formula; symmetry; theory; result
Ti5GaP2; I4/mcm; ML-r²SCAN, quasi-harmonic to first order; mean linear thermal expansion coefficient at 300 K from r2SCAN 8 ×10⁻⁶ K⁻¹
Ag3AlN2; P63/mmc, hexagonal; ML-r²SCAN; average linear thermal expansion coefficient at 300 K 11 ×10⁻⁶ K⁻¹
Ba3CdRu4O14; R-3m, rhombohedral; ML-r²SCAN, quasi-harmonic to first order; mean linear thermal expansion coefficient at 300 K from r2SCAN 9 ×10⁻⁶ K⁻¹
Hf2Ti4Te3; C2/m, monoclinic; ML-r²SCAN, quasi-harmonic to first order; mean linear thermal expansion coefficient at 300 K from r2SCAN 12 ×10⁻⁶ K⁻¹
Ni4Te; P-421c, tetragonal; ML-r²SCAN; average linear thermal expansion coefficient at 300 K 15 ×10⁻⁶ K⁻¹
Mg2MoS4; Pnc2, orthorhombic; ML-r²SCAN, quasi-harmonic to first order; mean linear thermal expansion coefficient at 300 K from r2SCAN 10 ×10⁻⁶ K⁻¹
Sc3O2S2; C2/m, monoclinic; ML-r²SCAN; average linear thermal expansion coefficient at 300 K 10 ×10⁻⁶ K⁻¹
Ni3PtGa3Al; P4mm, tetragonal; ML-r²SCAN, quasi-harmonic to first order; mean linear thermal expansion coefficient at 300 K from r2SCAN 14 ×10⁻⁶ K⁻¹
Ta2O5; C2/c; ML-r²SCAN; average linear thermal expansion coefficient at 300 K 3 ×10⁻⁶ K⁻¹
CaRh6B4; P6/mmm; ML-r²SCAN, quasi-harmonic to first order; mean linear thermal expansion coefficient at 300 K from r2SCAN 8 ×10⁻⁶ K⁻¹
YPdRuO5; C2/c, monoclinic; ML-r²SCAN; average linear thermal expansion coefficient at 300 K 5 ×10⁻⁶ K⁻¹
Mg2NiO6; C222, orthorhombic; ML-r²SCAN; average linear thermal expansion coefficient at 300 K 8 ×10⁻⁶ K⁻¹
Ca2Cu3O5; Cmmm, orthorhombic; ML-r²SCAN; average linear thermal expansion coefficient at 300 K 12 ×10⁻⁶ K⁻¹
Sc2Al2Sn3O12; P-1, triclinic; ML-r²SCAN, quasi-harmonic to first order; mean linear thermal expansion coefficient at 300 K from r2SCAN 5 ×10⁻⁶ K⁻¹
Ca2La2HfN3; R3, rhombohedral; ML-r²SCAN, quasi-harmonic to first order; mean linear thermal expansion coefficient at 300 K from r2SCAN 9 ×10⁻⁶ K⁻¹
Ca4Cu7Ir; Imma, orthorhombic; ML-r²SCAN; average linear thermal expansion coefficient at 300 K 15 ×10⁻⁶ K⁻¹
MgAlSiN3; C2/c, monoclinic; ML-r²SCAN, quasi-harmonic to first order; mean linear thermal expansion coefficient at 300 K from r2SCAN 5 ×10⁻⁶ K⁻¹
Cu2H; Pnnm; ML-r²SCAN, quasi-harmonic to first order; mean linear thermal expansion coefficient at 300 K from r2SCAN 18 ×10⁻⁶ K⁻¹
HgWO4; I41/a; ML-r²SCAN; average linear thermal expansion coefficient at 300 K 10 ×10⁻⁶ K⁻¹
Rb3DyCdTe11; Pmmn, orthorhombic; ML-r²SCAN+rVV10, quasi-harmonic to first order; mean linear thermal expansion coefficient at 300 K from r2SCAN 23 ×10⁻⁶ K⁻¹
ZrScZn; Cmcm, orthorhombic; ML-r²SCAN, quasi-harmonic to first order; mean linear thermal expansion coefficient at 300 K from r2SCAN 11 ×10⁻⁶ K⁻¹
Bi4WO9; Pbca, orthorhombic; ML-r²SCAN, quasi-harmonic to first order; mean linear thermal expansion coefficient at 300 K from r2SCAN 10 ×10⁻⁶ K⁻¹
SrAl4Sb12Os4W2; I4/mmm, tetragonal; ML-r²SCAN; average linear thermal expansion coefficient at 300 K 8 ×10⁻⁶ K⁻¹
UTcTl2; Pnma, orthorhombic; ML-r²SCAN, quasi-harmonic to first order; mean linear thermal expansion coefficient at 300 K from r2SCAN 18 ×10⁻⁶ K⁻¹
Nb2MgN; P63/mmc; ML-r²SCAN; average linear thermal expansion coefficient at 300 K 7 ×10⁻⁶ K⁻¹
Nb2Ru3Si2; R3m; ML-r²SCAN, quasi-harmonic to first order; mean linear thermal expansion coefficient at 300 K from r2SCAN 6 ×10⁻⁶ K⁻¹
YRuN2; P4/nmm, tetragonal; ML-r²SCAN, quasi-harmonic to first order; mean linear thermal expansion coefficient at 300 K from r2SCAN 8 ×10⁻⁶ K⁻¹
La2NdTe; Cmcm, orthorhombic; ML-r²SCAN+rVV10, quasi-harmonic to first order; mean linear thermal expansion coefficient at 300 K from r2SCAN 11 ×10⁻⁶ K⁻¹
PdPb; P63/mmc, hexagonal; ML-r²SCAN, quasi-harmonic to first order; mean linear thermal expansion coefficient at 300 K from r2SCAN 15 ×10⁻⁶ K⁻¹
Be2Si; Pnma, orthorhombic; ML-r²SCAN; average linear thermal expansion coefficient at 300 K 14 ×10⁻⁶ K⁻¹
CeMnO3 perovskite; Pnma, orthorhombic; ML-r²SCAN, quasi-harmonic to first order; mean linear thermal expansion coefficient at 300 K from r2SCAN 10 ×10⁻⁶ K⁻¹
Y3Pd2Zn; P4/mmm, tetragonal; ML-r²SCAN, quasi-harmonic to first order; mean linear thermal expansion coefficient at 300 K from r2SCAN 13 ×10⁻⁶ K⁻¹